Q: What does ML-r²SCAN+rVV10 with HSE06 band edges give for P-3m1 CaMg2Sb2(0001) on Pa-3 MgSe2(110)?
A: The ΔEv (CaMg2Sb2 relative to MgSe2) is 1.29 eV.

Task: estimate the ML-r²SCAN+rVV10 with HSE06 band edges result for a vacant dysprosium site in KDyTe2 (potassium dysprosium telluride) (space group R-3m) (remark: further charges may be stable; 4f levels left out).
Answer: (0/-1) charge transition level above the VBM 0.40 eV

Q: What does ML-r²SCAN+rVV10 give for the (010) facet of CuZr2N3 (copper zirconium nitride) (space group P2/c)?
A: The surface energy σ is 1.58 J/m^2.

Task: estimate the ML-r²SCAN+rVV10 result for Ta2O3(SeO4)2 (space group C2/c).
Answer: G 42.3 GPa

Q: What does an ML model of the study of adsorption in HSE06 (starting from r²SCAN's structures) give for the (10-10) facet of Ti2Cr3S (titanium chromium sulfide) (space group P63/mmc)?
A: The hybrid-DFT (HSE06) adsorption energy for *S is -3.78 eV.

Q: What does ML-r²SCAN give for AuB26N27(010) (space group Cm)?
A: The surface energy σ is 1.97 J/m^2.

Q: What does an ML model of the study of adsorption in HSE06 (starting from r²SCAN+rVV10's structures) give for the (100) surface of La4SbTe3 (space group I4/mmm)?
A: The hybrid-DFT (HSE06) adsorption energy for *H is 0.21 eV.

Task: estimate the ML model of a dielectric-dependent hybrid with spin–orbit coupling result for PbSnO3/LaScO3 on LaYO3(001) (remark: this method failed a lab check).
Answer: ΔEv (PbSnO3 relative to LaScO3) 0.50 eV

Q: What does ML-r²SCAN+rVV10 with HSE06 band edges give for FeP2(010) [Pnnm] with a Ta2C(01-11) [P-3m1] overlayer, lattice match 3 (remark: this method failed a lab check)?
A: The electron barrier height is 0.28 eV.

Task: estimate the ML-r²SCAN with HSE06's shift result for amorphous La42Ga39Hf19 oxynitride with 28% N (remark: a learned potential made the glass; this method failed a lab check).
Answer: estimated Tauc band gap 3.51 eV

Q: What does ML-r²SCAN give for YTiNbO6 (yttrium titanium niobium oxide) (space group P-31c)?
A: The electron band mass is 4.7 m_e.

Q: What does ML-r²SCAN+U and HSE06 give for LiV2BiAs2P2O14 (space group P-1)?
A: The low-frequency dielectric constant is 13.2.